crystal	symmetry	case	theory	result
tetragonal Ba2Ca2OSe2F2	I4/mmm, tetragonal	-	ML-r²SCAN	E_coh per atom 5.12 eV atom⁻¹
rhombohedral GaSbO3	R-3c, rhombohedral	absolute temperature 300 K	ML-r²SCAN	median v_g of heat-carrying phonons 2.92 km s⁻¹